Estimated by a model fitted to DFT

Formula & Theory & Remark & Result \\
\hline
Pm-3m ScPd3(111) on Fd-3m NdPt2(111) & ML-predicted r2SCAN+rVV10 & - & work of interfacial separation 3.31 J m⁻² \\
film of Sn(100) on TiB(101) & ML-predicted r2SCAN+rVV10 & this method has passed no lab check, and failed one on pairs that react & work of separation (WoS) 2.3 J m⁻² \\